Machine-learning estimates, not calculations

## Fm-3m Pd(111) on P6222 TaGe2(10-11)
ML-r2SCAN+rVV10 results
work of separation: 3.81 J/m²

## cubic MgPd(110)/orthorhombic Pt2Ge3(100) interface
ML-r2SCAN+rVV10 results
work of separation: 2.34 J/m²

## hexagonal CrSb(0001)/fcc Pt(111) interface
ML-r2SCAN+rVV10 results
work of separation: 3.96 J/m²

## orthorhombic Nb3B4(001)/tetragonal CuInSe2(110) interface
ML-r2SCAN+rVV10 results
remark: this method failed a lab check: work of separation
work of separation: 2.41 J/m²

## fcc Pt(111)/tetragonal Nb3Si2(110) interface
ML-r2SCAN+rVV10 results
work of separation: 5.54 J/m²

## P-6m2 NbN(10-10) on Fd-3m PrMg2(110)
ML-r2SCAN+rVV10 results
work of separation: 2.7 J/m²

## Pm-3m YAg(110) on Cmcm ZrSi2(001)
ML-r2SCAN+rVV10 results
work of separation: 2.65 J/m²

## monoclinic Co2Al9(001)/fcc Al(100) interface
ML-r2SCAN+rVV10 results
work of separation: 3.18 J/m²

## tetragonal TaP(001)/rhombohedral GeTe(11-20) interface
ML-r2SCAN+rVV10 results
remark: this method failed a lab check: work of separation
work of separation: 2.68 J/m²

## orthorhombic YGe(001)/SiC(110) (F-43m) interface
ML-r2SCAN+rVV10 results
remark: this method failed a lab check: work of separation
work of separation: 2.09 J/m²

## MoSi2-type TaNi2(001)/monoclinic Y2Si2O7(110) interface
ML-r2SCAN+rVV10 results
remark: this method failed a lab check: work of separation
work of separation: 1.37 J/m²

## tetragonal HgI2(001)/cubic CaTe(100) interface
ML-r2SCAN+rVV10 results
work of separation: 0.36 J/m²